ML estimates for possibly hypothetical materials

Compound  Theory  Remark  Electron injection barrier [eV]
Sc3CoC4 contact to CdS(10-10)  ML-r²SCAN with HSE06 band edges  this method failed a lab check  0.04
Zr3Cu4Si2 contact to Cd2SeTe(001)  ML-r²SCAN with HSE06 band edges  this method failed a lab check  0.02
YCu5 contact to diamond(111)  ML-r²SCAN with HSE06 band edges  this method failed a lab check  4.13
TaNi2Ga contact to AlGaN2(0001)  ML-r²SCAN with HSE06 band edges  this method failed a lab check  1.33
AuIn2 on AlGaAs2(110)  ML-r²SCAN with HSE06 band edges  this method failed a lab check  1.10
PdGa5 contact to ZnSe(110)  ML-r²SCAN with HSE06 band edges  this method failed a lab check  0.86
W2B on Cd2SeTe(110)  ML-r²SCAN with HSE06 band edges  this method failed a lab check  -0.36
Zr2Cu contact to AlN(0001)  ML-r²SCAN with HSE06 band edges  this method failed a lab check  2.87
TiSe contact to β-Ga2O3(-201)  ML-r²SCAN with HSE06 band edges  this method failed a lab check  -0.27
Ag3In on c-BN(001)  ML-r²SCAN with HSE06 band edges  this method failed a lab check  3.17
NiBi2 contact to GaP(001)  ML-r²SCAN with HSE06 band edges  this method failed a lab check  1.28
Zr5Si3 contact to β-Ga2O3(001)  ML-r²SCAN with HSE06 band edges  this method failed a lab check  -0.04
WC on Si(001), with segregated C  ML-r²SCAN with HSE06 band edges  this method failed a lab check  0.50
La3In contact to ZnTe(001)  ML-r²SCAN with HSE06 band edges  this method failed a lab check  0.47
VPd3 contact to Si(110), with interfacial Bi  ML-r²SCAN with HSE06 band edges  this method failed a lab check  0.55
LaCu2 contact to AlN(10-10)  ML-r²SCAN with HSE06 band edges  this method failed a lab check  2.75
SrGe contact to N-terminated diamond(001)  ML-r²SCAN with HSE06 band edges  this method failed a lab check  3.08
NbRh3 contact to ZnSe(001)  ML-r²SCAN with HSE06 band edges  this method failed a lab check  1.26
TiPt3 contact to 6H-SiC(0001)  ML-r²SCAN with HSE06 band edges  this method failed a lab check  1.64
WIr3 contact to O-terminated diamond(110)  ML-r²SCAN with HSE06 band edges  this method failed a lab check  3.52
YS on diamond(001)  ML-r²SCAN with HSE06 band edges  this method failed a lab check  4.53
ScPd on Si(001), with segregated B  ML-r²SCAN with HSE06 band edges  this method failed a lab check  0.27
Ti3Au contact to CdSe(000-1)  ML-r²SCAN with HSE06 band edges  this method failed a lab check  0.05
Ta3Sn contact to Si(001), with interfacial La  ML-r²SCAN with HSE06 band edges  this method failed a lab check  0.29
RuZn3 contact to ZnO(000-1)  ML-r²SCAN with HSE06 band edges  this method failed a lab check  0.01
TaRh3 contact to AlP(001)  ML-r²SCAN with HSE06 band edges  this method failed a lab check  0.72
YCu5 on In2AsP(001)  ML-r²SCAN with HSE06 band edges  this method failed a lab check  -0.27
ZrOs contact to Ga2AsSb(110)  ML-r²SCAN with HSE06 band edges  this method failed a lab check  -0.02
CoAl contact to Si(111), with interfacial Au  ML-r²SCAN with HSE06 band edges  this method failed a lab check  0.56
Mo5Si3 contact to InGaP2(001)  ML-r²SCAN with HSE06 band edges  this method failed a lab check  0.82
Ni3Ge contact to c-BN(110)  ML-r²SCAN with HSE06 band edges  this method failed a lab check  2.94
Hf3Rh5 contact to H-terminated diamond(001)  ML-r²SCAN with HSE06 band edges  this method failed a lab check  4.48